Rough figures, taken from calculations and perturbed at random

* monoclinic HfO2, interstitial Au diffusion, charge state +3: approximate r2SCAN 3D migration energy barrier Em 3.75 eV